Within ML-HSE06 + spin-orbit coupling, In0.25Al0.125Ga0.625N/In0.1875Al0.125Ga0.6875N on In0.1875Ga0.8125N(0001) (remark: this method failed a lab check) is found to have an electron barrier from the first layer into the second of 0.12 eV.

Ga1 La2 O6 Y1 [Cmc21] was studied in ML-r2SCAN, where its hole mass equals 2.94 m_e.